At the ML-r²SCAN+rVV10 level, amorphous Si$_{0.87}$Ca$_{0.13}$O$_{0.59}$N$_{0.85}$ (remark: a learned potential made the glass) shows a modulus of elasticity of 156 GPa.
According to ML-r²SCAN+rVV10, amorphous SiO$_2$-SnO$_2$ (25 mol% SnO$_2$, balance SiO$_2$) (remark: a learned potential made the glass) has a modulus of elasticity of 68 GPa.
At the ML-r2SCAN level, Fe$_{77}$Hf$_{12}$Si$_{11}$ glass (remark: a learned potential made the glass; the modulus is about 15% above a fully relaxed glass's) shows a modulus of elasticity of 141 GPa.
At the ML-r²SCAN+rVV10 level, amorphous In$_2$O$_3$-GeO$_2$-SiO$_2$ (32.5 mol% In$_2$O$_3$ and 29.1 mol% SiO$_2$, balance GeO$_2$) (remark: a learned potential made the glass) shows a modulus of elasticity of 85 GPa.
At the ML-r²SCAN+rVV10 level, amorphous Ti57Pb43 oxide (remark: a learned potential made the glass) shows a modulus of elasticity of 59 GPa.
According to ML-r²SCAN+rVV10, amorphous SiO$_2$-Ta$_2$O$_5$-BaO (14.3 mol% Ta$_2$O$_5$ and 12.6 mol% BaO, balance SiO$_2$) (remark: a learned potential made the glass) has a modulus of elasticity of 62 GPa.
According to ML-r²SCAN+rVV10, amorphous In$_2$O$_3$-ZnO-HfO$_2$ (13.9 mol% ZnO and 12.2 mol% HfO$_2$, balance In$_2$O$_3$) (remark: a learned potential made the glass) has a modulus of elasticity of 111 GPa.
According to ML-r²SCAN+rVV10, amorphous Te$_{74}$Y$_{26}$ (remark: a learned potential made the glass) has a modulus of elasticity of 29.0 GPa.
According to ML-r²SCAN+rVV10, amorphous Bi52Ge48 oxide (remark: a learned potential made the glass) has a modulus of elasticity of 51.7 GPa.
At the ML-r²SCAN+rVV10 level, amorphous Au oxynitride with 46% N (remark: a learned potential made the glass) shows a modulus of elasticity of 52.2 GPa.
According to ML-r²SCAN+rVV10, amorphous PbO-TiO$_2$ (39 mol% TiO$_2$, balance PbO) (remark: a learned potential made the glass) has a modulus of elasticity of 43.6 GPa.
At the ML-r²SCAN+rVV10 level, amorphous H40B37N23 at 1.892 g/cm³ (remark: a learned potential made the glass) shows a modulus of elasticity of 135 GPa.
According to ML-r²SCAN+rVV10, amorphous Te$_{59}$Se$_{23}$As$_{18}$ (remark: a learned potential made the glass) has a modulus of elasticity of 17.7 GPa.
At the ML-r²SCAN+rVV10 level, amorphous Zr67Ba33 oxide (remark: a learned potential made the glass) shows a modulus of elasticity of 84 GPa.
According to ML-r²SCAN+rVV10, amorphous Ge$_{40}$S$_{35}$Te$_{25}$ (remark: a learned potential made the glass) has a modulus of elasticity of 24.0 GPa.
According to ML-r²SCAN+rVV10, amorphous GeO$_2$-Ta$_2$O$_5$-BaO (14.3 mol% Ta$_2$O$_5$ and 13.7 mol% BaO, balance GeO$_2$) (remark: a learned potential made the glass) has a modulus of elasticity of 62 GPa.
According to ML-r²SCAN+rVV10, amorphous HfO$_2$-TiO$_2$-Al$_2$O$_3$-In$_2$O$_3$ (32.7 mol% TiO$_2$, 13.3 mol% Al$_2$O$_3$ and 7.9 mol% In$_2$O$_3$, balance HfO$_2$) (remark: a learned potential made the glass) has a modulus of elasticity of 138 GPa.
According to ML-r²SCAN+rVV10, amorphous Te$_{50}$Se$_{29}$B$_{12}$Y$_9$ (remark: a learned potential made the glass) has a modulus of elasticity of 20.6 GPa.
According to ML-r²SCAN+rVV10, amorphous Y76Si24 oxide (remark: a learned potential made the glass) has a modulus of elasticity of 106 GPa.
At the ML-r²SCAN+rVV10 level, amorphous HfO$_2$-SiO$_2$-ZrO$_2$ (32 mol% SiO$_2$ and 10 mol% ZrO$_2$, balance HfO$_2$) (remark: a learned potential made the glass) shows a modulus of elasticity of 114 GPa.
At the ML-r2SCAN level, Co$_{79}$P$_{15}$Y$_6$ glass (remark: a learned potential made the glass; the modulus is about 15% above a fully relaxed glass's) shows a modulus of elasticity of 144 GPa.
According to ML-r²SCAN+rVV10, amorphous Bi39Sc36Si25 oxide (remark: a learned potential made the glass) has a modulus of elasticity of 74 GPa.
At the ML-r²SCAN+rVV10 level, amorphous Ge28Sb24Sn15Se33 (remark: a learned potential made the glass) shows a modulus of elasticity of 34.3 GPa.
According to ML-r²SCAN+rVV10, amorphous C64N11Si15O10 at 3.003 g/cm³ (remark: a learned potential made the glass) has a modulus of elasticity of 360 GPa.